None of the values below was calculated or measured; each is a machine-learned estimate of what the named method would yield. Some random noise has been added.

The entry for one Sc atom in an interstitial position sitting between the Mo film and the Si(001) surface (remark: an idealized interface) records the surrogate r2SCAN best-site segregation energy as about -2.4 eV.
Question: For one N atom in place of a host Si atom at the plane of contact between ScP and Si(001) (remark: an idealized interface), what is the segregation energy per atom (most stable interface position minus a position inside the semiconductor) in surrogate r2SCAN? Answer: -1.7 eV.
For a system consisting of W-ended tungsten carbide-type WC(0001) covered first with 3.9e14 B atoms per square centimetre and then with Ag(111) (remark: this method has passed no lab check, and failed one on pairs that react), the surrogate r2SCAN+rVV10 relaxed adhesion energy (work per area to split the interface, minimized over which surface keeps the impurity) is 2.86 J/m2.
If surrogate r2SCAN is used for interstitial Na where TiCu (relaxed from COD 1524654) meets Si(001) (remark: an idealized interface), the resulting segregation energy per atom (most stable interface position minus a position inside the semiconductor) is -1.0 eV.
With the surrogate r2SCAN functional, the work of separation after relaxation for the Al(111)-on-Nb-ended NbB2(0001) (aluminium diboride structure) interface carrying an amount of Mg equivalent to 0.44 ML (remark: not checked against measurements) works out to 2.17 J/m².
